K7Ga16Sb in Amm2, orthorhombic, (100) surface plane by ML-r2SCAN -> surface energy 0.41 J/m^2